ML-r2SCAN meta-GGA gives a WTi gate on ZrO<sub>2</sub> (remark: a learned potential made the glass; this method failed a lab check) a Φ<sub>m</sub>,eff of 3.81 eV.
ML-r2SCAN meta-GGA predicts that a crystalline CrNb gate on HfO<sub>2</sub>, interfacial oxygen 2 nm⁻² (remark: a learned potential made the glass; this method failed a lab check) has a Φ<sub>m</sub>,eff of 3.84 eV.
ML-r2SCAN meta-GGA gives a Co<sub>3</sub>Zr gate on SiO<sub>2</sub> (remark: a learned potential made the glass; this method failed a lab check) a Φ<sub>m</sub>,eff of 3.85 eV.
ML-r2SCAN meta-GGA gives a Pd<sub>3</sub>Sn gate on SiO<sub>2</sub> (remark: a learned potential made the glass; this method failed a lab check) a Φ<sub>m</sub>,eff of 4.48 eV.
ML-r2SCAN meta-GGA predicts that ReNb on amorphous HfO2 (remark: a learned potential made the glass; this method failed a lab check) has a Φ<sub>m</sub>,eff of 3.79 eV.
ML-r2SCAN meta-GGA gives a CdIr gate on HfO<sub>2</sub>, interfacial oxygen 4.5 nm⁻² (remark: a learned potential made the glass; this method failed a lab check) a Φ<sub>m</sub>,eff of 4.95 eV.
ML-r2SCAN meta-GGA gives a crystalline Mo<sub>3</sub>Ti gate on HfO<sub>2</sub>, interfacial oxygen 4.5 nm⁻² (remark: a learned potential made the glass; this method failed a lab check) a Φ<sub>m</sub>,eff of 4.09 eV.
ML-r2SCAN meta-GGA gives a Cu<sub>3</sub>Tc gate on ZrO<sub>2</sub> (remark: a learned potential made the glass; this method failed a lab check) a Φ<sub>m</sub>,eff of 4.08 eV.
ML-r2SCAN meta-GGA gives a crystalline Ta<sub>3</sub>Ni gate on HfO<sub>2</sub>, interfacial oxygen 2 nm⁻² (remark: a learned potential made the glass; this method failed a lab check) a Φ<sub>m</sub>,eff of 3.89 eV.
ML-r2SCAN meta-GGA gives a CrNi gate on HfO<sub>2</sub> (remark: a learned potential made the glass; this method failed a lab check) a Φ<sub>m</sub>,eff of 4.17 eV.
ML-r2SCAN meta-GGA gives a crystalline Mo<sub>3</sub>WN<sub>4</sub> gate on HfSiO<sub>4</sub> (remark: a learned potential made the glass; this method failed a lab check) a Φ<sub>m</sub>,eff of 4.51 eV.
ML-r2SCAN meta-GGA gives Sn3Lu on amorphous HfSiO4 (remark: a learned potential made the glass; this method failed a lab check) a Φ<sub>m</sub>,eff of 4.09 eV.
ML-r2SCAN meta-GGA gives YPd on amorphous Al2O3 (remark: a learned potential made the glass; this method failed a lab check) a Φ<sub>m</sub>,eff of 3.50 eV.
ML-r2SCAN meta-GGA gives Lu3Fe on amorphous ZrO2 (remark: a learned potential made the glass; this method failed a lab check) a Φ<sub>m</sub>,eff of 3.56 eV.
ML-r2SCAN meta-GGA gives HfY on amorphous Al2O3 with 7 O/nm² between them (remark: a learned potential made the glass; this method failed a lab check) a Φ<sub>m</sub>,eff of 3.16 eV.
ML-r2SCAN meta-GGA predicts that Cr3Zr on amorphous Al2O3 with 4.5 O/nm² between them (remark: a learned potential made the glass; this method failed a lab check) has a Φ<sub>m</sub>,eff of 3.93 eV.